Sr2NiTeO6 (space group C2)
functional: ML-DFT-r2SCAN
bulk modulus B: 128 GPa

La8ScGe7Pt7Rh (space group P21)
functional: ML-DFT-r2SCAN
bulk modulus B: 98 GPa